Estimates from a network trained on simulations for materials that may not exist (not first-principles results)

a-Si$_{0.58}$Ti$_{0.22}$Mg$_{0.2}$O$_x$ by ML-r²SCAN (remark: a learned potential made the glass) -> energy of formation (E$_{form}$) -2.96 eV atom⁻¹
MnTa$_3$Se$_6$ [R-3, No. 148] by ML-HSE -> predicted VBM–CBM gap 0.00 eV
CoIr4Zn [I4/mcm] by ML-r²SCAN, quasi-harmonic to first order -> r2SCAN-calculated average linear thermal expansivity at T = 300 K 8.7 ×10⁻⁶ K⁻¹
GaN/In0.125Al0.25Ga0.625N on GaN(10−10) by ML-HSE06+SOC (remark: this method failed a lab check) -> conduction band lineup (In$_{0.125}$Al$_{0.25}$Ga$_{0.625}$N measured from GaN) -0.08 eV
Er$_2$MnSe$_4$ [P-42$_1$c, No. 114] by ML-r²SCAN+U (remark: 4f levels left out) -> predicted VBM–CBM gap 1.58 eV
Sr$_6$AuZn [I4/mmm, No. 139] by ML-r²SCAN -> bulk modulus B$_0$ 18.5 GPa
amorphous As21Ga6S47Te26 by ML-HSE (remark: a learned potential made the glass) -> predicted E$_{gap}$ (excl. tail states) 1.74 eV
Hf$_{22}$CoC$_6$ [Fm-3m, No. 225] by ML-r²SCAN -> formation energy per atom -0.42 eV atom⁻¹
I4/mmm Ba2ZnN2(101) on Pnma BaBr2(001) by ML-r²SCAN+rVV10 with HSE06 band edges -> valence band lineup (Ba$_2$ZnN$_2$ measured from BaBr$_2$) 2.69 eV
TaAl$_3$/AlSb(110) Schottky contact by ML-r²SCAN -> interfacial energy 1.38 J/m2
junction between InAs and In$_{0.375}$Al$_{0.25}$Ga$_{0.375}$As$_{0.25}$Sb$_{0.75}$ grown on GaSb(001) by ML-HSE06+SOC (remark: this method failed a lab check) -> valence band lineup (InAs measured from In$_{0.375}$Al$_{0.25}$Ga$_{0.375}$As$_{0.25}$Sb$_{0.75}$) -0.42 eV
Sr$_2$InSbN$_4$(102) [I-42m, No. 121] by ML-r²SCAN -> valence band maximum below the vacuum level 3.56 eV